A fitted model's guesses (not calculations).

Mg3K2Br8 in C2/m, #12 was studied in ML-HSEsol, where its estimated band gap equals 5.3 eV.

Ti2K4NH2OF15 in P1, #1 was studied in ML-HSE, where its estimated band gap equals 4.6 eV.

NbEu3N3 in Cmcm, #63 was studied in ML-HSE, where its estimated band gap equals 0.0 eV.

Cu3K5O4 in P21, #4 was studied in ML-DD-r²SCANH with spin-orbit coupling, where its estimated band gap equals 4.1 eV.